Estimated by a model fitted to DFT

[ML-estimated r2SCAN+rVV10] NbGa3 (101) [I4/mmm]/CdTe (110) [F-43m] interface (remark: this method failed a lab check: work of separation): interfacial work of separation = 1.2 J m⁻²
[ML-estimated r2SCAN+rVV10] SrMg (110) [Pm-3m]/MnF2 (100) [P4_2/mnm] interface (remark: this method failed a lab check: work of separation): interfacial work of separation = 2.1 J m⁻²
[ML-estimated r2SCAN+rVV10] MgWO4 (010) [P2/c]/BaAu2O4 (110) [I4_1/a] interface: interfacial work of separation = 0.7 J m⁻²
[ML-estimated r2SCAN+rVV10] Os(0001) on TaSi2(10−11) (C40 structure) (remark: this method has passed no lab check, and failed one on pairs that react): interfacial work of separation = 4.4 J m⁻²
[ML-estimated r2SCAN+rVV10] Hf3Te2 (001) [I4/mmm]/Au (111) [Fm-3m] interface: interfacial work of separation = 0.8 J m⁻²
[ML-estimated r2SCAN+rVV10] LiPb (10-11) [R-3m]/InSe (0001) [P-6m2] interface (remark: this method failed a lab check: work of separation): interfacial work of separation = 0.6 J m⁻²
[ML-estimated r2SCAN+rVV10] GaN (11-20) [P6_3mc]/RuP2 (010) [Pnnm] interface: interfacial work of separation = 2.2 J m⁻²
[ML-estimated r2SCAN+rVV10] P-6m2 WC(10-10) on P42/mnm MoO2(101): interfacial work of separation = 2.5 J m⁻²
[ML-estimated r2SCAN+rVV10] Fm-3m TiC(100) on P2/c InNbO4(11-1) (remark: this method failed a lab check: work of separation): interfacial work of separation = 1.3 J m⁻²
[ML-estimated r2SCAN+rVV10] Ni2Si (101) [Pnma]/WN (10-10) [P-6m2] interface: interfacial work of separation = 2.1 J m⁻²
[ML-estimated r2SCAN+rVV10] R-3m CsICl2(10-11) on P4/nmm TmOI(001): interfacial work of separation = 0.1 J m⁻²
[ML-estimated r2SCAN+rVV10] TiRe (100) [Pm-3m]/MnAl (001) [P4/mmm] interface: interfacial work of separation = 5.2 J m⁻²